Surrogate-model predictions

We ran ML-predicted r2SCAN+rVV10 on TaB$_2$(0001) on Sc$_3$InN(100) and found that its work of separation is 3.8 J/m².